# Properties predicted by machine learning for materials that may not exist

ML-r2SCAN run on Fe₂VP (Fm3̄m), (110) facet finished: meta-GGA (r2SCAN) adsorption energy for *F = -1.67 eV
ML-RPBE run on ZnTi₄N₃ (Cmcm), (111) facet finished: ΔE_CO* (RPBE) = -1.70 eV
ML-RPBE run on MoCrRh6 (P4/mmm), (111) surface finished: ΔE_CH₃* (RPBE) = 0.48 eV
an ML model of the study of adsorption in HSE06 (starting from r²SCAN's structures) run on Po₃Te (I4̄), (121) facet finished: DFT-HSE06 adsorption energy of atomic sulfur = 0.39 eV
an ML model of the study of adsorption in HSE06 (starting from r²SCAN's structures) run on Li2Rh2AuAl2Si (P-4m2), (101) surface finished: HSE06 adsorption energy of OH = -1.15 eV
an ML model of the study of adsorption in HSE06+D4 (starting from r²SCAN's structures) run on MgCdS₂ (P4̄m2), (103) facet finished: ΔE_ads(CO) at the HSE06-D4 level = -0.53 eV
an ML model of the study of adsorption in HSE06 (starting from r²SCAN's structures) run on Nb₄MoN₃ (I4mm), (110) facet finished: DFT-HSE06 adsorption energy of atomic hydrogen = -1.01 eV
ML-RPBE run on Ni3Pt (Pm-3m), (111) surface finished: H adsorption energy (RPBE) = -0.39 eV
an ML model of the study of adsorption in HSE06+D4 (starting from r²SCAN's structures) run on MgSeO₄ (I4̄), (001) facet finished: energy change on chlorine adsorption using the HSE06 hybrid functional with Grimme's D4 dispersion = 1.02 eV
ML-RPBE run on LaIr12B6 (R-3m), (10-14) surface finished: ΔE_OOH* (RPBE) = 2.59 eV
an ML model of the study of adsorption in HSE06+D4 (starting from r²SCAN's structures) run on SeW₂Re (Immm), (010) facet finished: ΔE_ads(OH) at the HSE06-D4 level = 0.85 eV
ML-r2SCAN run on Zr₂₅Pd₂₇Sn₂₆ (R3), (213̄1) facet finished: meta-GGA (r2SCAN) adsorption energy for *O = -2.30 eV
an ML model of the study of adsorption in HSE06 (starting from r²SCAN's structures) run on Ag₂ZnAl (Pmm2), (121) facet finished: DFT-HSE06 adsorption energy of atomic sulfur = -1.06 eV
ML-RPBE run on La4Cr3Si6Ru2 (R3m), (11-20) surface finished: ΔE_CO* (RPBE) = -1.94 eV
ML-r2SCAN run on Mn₁₇Os₁₂ (I4̄3m), (211) facet finished: meta-GGA (r2SCAN) adsorption energy for *H = -0.84 eV
ML-r2SCAN run on Y4ScZn (P4/mmm), (001) surface finished: meta-GGA (r2SCAN) adsorption energy for *H = -0.96 eV
ML-r2SCAN run on ScTi₉Al₂ (P4/mmm), (001) facet finished: meta-GGA (r2SCAN) adsorption energy for *H = -1.15 eV
ML-RPBE run on Li₂ZnSn₇Pd₂Ru₄ (Pmmm), (021) facet finished: H adsorption energy (RPBE) = -0.45 eV
ML-r2SCAN run on MgTi₄Nb₅Te₈Pd₂ (P4/mmm), (001) facet finished: meta-GGA (r2SCAN) adsorption energy for *F = -1.01 eV
ML-r2SCAN run on Y₂Nb₂C₃ (C2/m), (201) facet finished: meta-GGA (r2SCAN) adsorption energy for *N = -2.38 eV
ML-RPBE run on TiZr4BN4 (R-3m), (0001) surface finished: N adsorption energy (RPBE) = -1.64 eV
an ML model of the study of adsorption in HSE06 (starting from r²SCAN's structures) run on NpPt2In7 (I4/mmm), (110) surface finished: DFT-HSE06 adsorption energy of atomic hydrogen = -0.21 eV
ML-RPBE run on Ta2Co2Ga (R-3m), (01-15) surface finished: ΔE_CO* (RPBE) = -1.86 eV
an ML model of the study of adsorption in HSE06+D4 (starting from r²SCAN's structures) run on ZrMo₂O₇ (P1̄), (001) facet finished: energy change on hydrogen adsorption using the HSE06 hybrid functional with Grimme's D4 dispersion = -0.42 eV